Surrogate-model predictions for materials that may not exist:

| Crystal | Space group | Case | Theory | Remark | Result |
|---|---|---|---|---|---|
| non-crystalline Ge0.35Sb0.3Se0.24S0.11 | - | - | ML-r2SCAN with HSE06's shift | a learned potential made the glass; this method failed a lab check | predicted Tauc gap 0.47 eV |
| C2/m TaTe2(20-1) on Pbca HfO2(010) | - | - | ML-r2SCAN+rVV10 with HSE06 band edges | this method failed a lab check | electron barrier height 2.60 eV |
| Sc4Ca6As6S3 | C2/m | - | ML-DD-RSH-CAM | - | predicted VBM–CBM gap 0.70 eV |
| Bi4Au4Rb | P42/nmc | (210) surface plane | ML-r²SCAN | - | electron work function 3.81 eV |